# ML estimates

Calculations on Mg₂GeSiAs₄ [No. 82] with ML-r2SCAN yield a formation energy with spin-orbit coupling of -0.39 eV/atom.
Calculations on MgZn3O4 [Cm] with ML-r2SCAN yield an ionic permittivity of 4.16.
With ML-r2SCAN+rVV10, we obtain for Ama2 Sr2SnS4(100) on R-3m NaInSe2(10-14) an interface dipole of -0.68 eV.
Calculations on amorphous 52Ta₂O₅·26La₂O₃·22Y₂O₃ with ML-r2SCAN+rVV10 (remark: a learned potential made the glass) yield a mean coordination of the cations of 6.47.
With ML-r2SCAN+U shifted to the HSE06 gap, we obtain for Sr₁₄CoMnO₁₆ [No. 123] an onset of direct absorption at 10 per μm of 4.57 eV.
With ML-r2SCAN+rVV10 shifted to the HSE06 gap, we obtain for Cs6Mg3SiGe2S12 [Fddd] a refractive index at 589 nm (along c) of 2.01.
With ML-r2SCAN with HSE06 band edges, we obtain for ZnO (10-10) contacted by PtSn₄ (remark: this method failed a lab check) a hole barrier of 2.53 eV.
Calculations on a cubic BaSe (100)/triclinic HfZrO₄ (001) [baddeleyite (001)] stack with ML-r2SCAN+rVV10 yield an interface dipole of -1.37 eV.
With ML-r2SCAN, we obtain for HfZrAl₉Ga₂Mo [No. 1] an absorption of a small sphere in water (700 to 1350 nm) of 3.54 μm²/μm³.
With ML-r2SCAN, we obtain for Cu₃Ge₅As [No. 10] a predicted band gap with spin-orbit coupling of 0.00 eV.
Calculations on Ca₃ScSbTeSe₂ [No. 221] with ML-r2SCAN+rVV10 yield a volume of 27.4 Å³/atom.
Calculations on Ca16In21Sn7BiIr32Pd3 [Cmm2] with ML-r2SCAN yield a lowest plasmon of 13.4 eV.
Calculations on Ti₂AlB₄Ru₂Rh₃W₈ [No. 63] with ML-r2SCAN yield a resistivity times mean free path along worst axis of 41.2 ×10⁻¹⁶ Ω m².
With ML-r2SCAN, against HSE06's band edges, we obtain for Siᵢ in Ca₂Hf₇O₁₆ [No. 117] a defect's deepest level, from the nearer band edge of 1.61 eV.
With ML-r2SCAN, we obtain for Pd₅Pt₅Au₂ [No. 2] a states at Fermi level of 1.37 per eV per atom.
With ML-r2SCAN, we obtain for Hf₃MgC₄ [No. 71] a hydrostatic bulk modulus of 207 GPa.
Calculations on NPdIr [No. 11] with ML-r2SCAN yield an elastic constant (C44) of 62.1 GPa.
With ML-r2SCAN, we obtain for BaAgB₉O₁₅ [No. 161] an electron mass (in the ab plane) of 0.80 m_e.
Calculations on FeNi4Pd4 [I4/mmm] with ML-r2SCAN yield a size of the spin polarisation at Fermi level of 60.7 %.
Calculations on Li₂Zn₅Si₅O₁₆ [No. 1] with ML-r2SCAN+U yield a volume of 12.2 Å³/atom.
Calculations on BaK2F7 [P-1] with ML-r2SCAN+U yield an elastic constant (C11) of 55 GPa.
With ML-r2SCAN+rVV10 and r2SCAN, we obtain for Y₂Tl₄Bi₄TeS₁₃ [No. 4] a hole polaron mass of 1.07 m_e.
Calculations on La₂Ir₂Ga [No. 15] with ML-r2SCAN yield an interband ε2 (0.5 eV) of 59.
Calculations on C₂₀H₂₂N₂O [No. 1] with ML-r2SCAN+rVV10 yield a hole density of states mass of 9.5 m_e.